Estimated by a model fitted to DFT

We ran estimated DFT-HSE06 on a Fe–Sc defect pair (Fe_Al–Sc_Al) in wurtzite AlN (#186) and found that its binding energy (positive if they attract) (between neutral defects) is 0.05 eV.
We ran ML-predicted DFT-HSE06 on a C–Ga defect pair (C_O–Ga_Al) in theta-Al2O3 and found that its binding energy (positive if they attract) (C_O(-1) + Ga_Al(0) → C_O–Ga_Al(-1)) is 0.39 eV.
When a B–Ga defect pair (B_In–Ga_In) in bixbyite In2O3 is calculated with ML-DFT-HSE06, the binding energy (positive if they attract) (B_In(0) + Ga_In(0) → B_In–Ga_In(0)) is 0.03 eV.
When an Al–Au defect pair (Al_Si–Au_Si) in diamond cubic Si (#227) is calculated with ML-DFT-HSE06, the binding energy (positive if they attract) (Al_Si(-1) + Au_Si(+1) → Al_Si–Au_Si(0)) is 1.14 eV.
When an Al–O defect pair (Al_Hf–O_i) in monoclinic HfO2 (#14) is calculated with ML-DFT-HSE06, the binding energy (positive if they attract) (Al_Hf(-1) + O_i(-2) → Al_Hf–O_i(-3)) is 0.03 eV.
We ran estimated DFT-HSE06 on a Ni–Li defect pair (Ni_B–Li_i) in BN (#216) and found that its binding energy (positive if they attract) (Fermi level at the valence band's top) is 0.1 eV.
When Al on Si's site next to Mn on Si's site in 3C-SiC (F-43m) is calculated with surrogate DFT-HSE06, the binding energy (positive if they attract) (Al_Si(0) + Mn_Si(+1) → Al_Si–Mn_Si(+1)) is 0.64 eV.
We ran surrogate DFT-HSE06 on an O–Se defect pair (O_C–Se_C) in cubic diamond (C) and found that its binding energy (positive if they attract) (between neutral defects) is 5.32 eV.